# Learned estimates of DFT results for real and hypothetical materials

ML-r²SCAN run on Al1 Be1 Cu1 Hg1 Te4 (Pc), for T = 300 K finished: tunnelling percent of conductivity = 3